Properties predicted by machine learning for real and hypothetical materials:

| compound | space group | functional | estimated least direct gap [eV] |
|---|---|---|---|
| ScAgS2 | #166 | ML-r2SCAN+rVV10 | 2.38 |
| InLa3Se6 | #36 | ML-HSE06 | 2.57 |
| SrCa3MgO5 | Cm | ML-HSE06 | 5.38 |
| Hf4MgSr3O12 | #6 | ML-r²SCAN | 4.88 |
| KTlBeCl6 | P312 | ML-HSE06 | 3.41 |
| GeSb2S6 | #146 | ML-r2SCAN+rVV10 | 1.09 |
| TaAg2SbO6 | #14 | ML-HSE06 | 3.39 |
| SrRb2SbH | #123 | ML-r2SCAN+rVV10 | 1.31 |
| CoZnNOF5 | #2 | ML-HSE06 | 3.91 |
| CaLiB9 | #12 | ML-r²SCAN | 0.52 |
| Cs3AcAs2Se6 | C2/m | ML-HSE06 | 2.56 |
| CsKCa2Y2Cl12 | P21/c | ML-HSE06 | 6.46 |
| VSr2KO5 | #71 | ML-HSE06 | 3.54 |
| NaSi3N4 | #41 | ML-HSE06 | 4.67 |
| IrAgRbF6 | #31 | ML-HSE06 | 1.98 |
| HfAsS3 | #12 | ML-r2SCAN+rVV10 | 0.91 |
| AgNOF4 | #108 | ML-HSE06 | 3.53 |
| ZrScCaN3 | #11 | ML-r²SCAN | 1.07 |
| Be2Sc2Se5 | #115 | ML-r2SCAN+rVV10 | 1.17 |
| UB2O6 | C2/c | ML-r2SCAN+rVV10 | 2.76 |
| Bi3YO6 | #121 | ML-r2SCAN+U | 2.36 |
| Fr2NaIrF6 | Fm-3m | ML-r²SCAN | 2.81 |
| Au2MgO4 | #88 | ML-GW (G0W0@r2SCAN) | 3.17 |
| W2Ni4Ca3O13 | #62 | ML-HSE06+D3 | 3.79 |